Estimated by a model fitted to DFT

Nb₂B₃(010)/Fe₂B(001) by ML-predicted r2SCAN+rVV10 -> ideal work of separation 4.39 J m-2
PtAl(110)/NbIr(100) by ML-predicted r2SCAN+rVV10 -> ideal work of separation 4.85 J m-2
RhSi(100)/Zr(101̄0) by ML-predicted r2SCAN+rVV10 -> ideal work of separation 3.88 J m-2
NiMnSb(110)/Cr₃C₂(100) by ML-predicted r2SCAN+rVV10 -> ideal work of separation 3.4 J m-2